Surrogate-model predictions

With ML-estimated HSE06, we obtain for the F_i defect with Al on the Ga sublattice as its nearest neighbour in β-Ga2O3 (remark: shallow levels aren't counted) a transition level below conduction band (+1/0) of 3.6 eV.
Calculations on a nearest-neighbor pair of a Ta atom occupying a Hf site and substitutional Be on the Hf sublattice in monoclinic HfO2 with estimated HSE06 (remark: shallow levels aren't counted) yield a charge transition level (+1/-1) below the conduction band minimum of 4.51 eV.
With estimated HSE06, we obtain for I on O's site next to Li on Al's site in θ-Al2O3 (remark: shallow levels aren't counted) a distance of the +2/+1 level below the conduction band of 5.67 eV.